bilayer Lu2PSe2
functional: ML-r2SCAN+rVV10
remark: this method failed a lab check
work of separation W_sep: 0.324 J m⁻²

Sb2TeSe2 in bilayer form
functional: ML-r2SCAN+rVV10
remark: this method failed a lab check
work of separation W_sep: 0.311 J m⁻²

bilayer MgBr2
functional: ML-r2SCAN+rVV10
remark: this method failed a lab check
work of separation W_sep: 0.175 J m⁻²

bilayer As2S3 (space group 2)
functional: ML-r2SCAN+rVV10
remark: this method failed a lab check
work of separation W_sep: 0.261 J m⁻²

In2Te3 in bilayer form
functional: ML-r2SCAN+rVV10
remark: this method failed a lab check
work of separation W_sep: 0.263 J m⁻²

LiI(H2O)2 in bilayer form
functional: ML-r2SCAN+rVV10
remark: this method failed a lab check
work of separation W_sep: 0.346 J m⁻²

TeO2 in bilayer form
functional: ML-r2SCAN+rVV10
remark: this method failed a lab check
work of separation W_sep: 0.448 J m⁻²

NbHCl in bilayer form
functional: ML-r2SCAN+rVV10
remark: this method failed a lab check
work of separation W_sep: 0.260 J m⁻²

TaSe2I2 in bilayer form
functional: ML-r2SCAN+rVV10
remark: this method failed a lab check
work of separation W_sep: 0.233 J m⁻²

MnSb2Te4 in bilayer form
functional: ML-r2SCAN+rVV10
remark: this method failed a lab check
work of separation W_sep: 0.314 J m⁻²

TeMoS4 in bilayer form
functional: ML-r2SCAN+rVV10
remark: this method failed a lab check
work of separation W_sep: 0.311 J m⁻²

CoPtTe4 in bilayer form
functional: ML-r2SCAN+rVV10
remark: this method failed a lab check
work of separation W_sep: 0.720 J m⁻²

GeI2 in bilayer form
functional: ML-r2SCAN+rVV10
remark: this method failed a lab check
work of separation W_sep: 0.202 J m⁻²

bilayer SbS2
functional: ML-r2SCAN+rVV10
remark: this method failed a lab check
work of separation W_sep: 0.318 J m⁻²

MgAc2Se4 in bilayer form
functional: ML-r2SCAN+rVV10
remark: this method failed a lab check
work of separation W_sep: 0.327 J m⁻²

bilayer Bi2TeS2
functional: ML-r2SCAN+rVV10
remark: this method failed a lab check
work of separation W_sep: 0.278 J m⁻²